{"formula": "Ti8Si7GeO32", "sg": "P4/mbm", "xc": "ML-DFT-r2SCAN", "estimated bandgap energy [eV]": 2.59}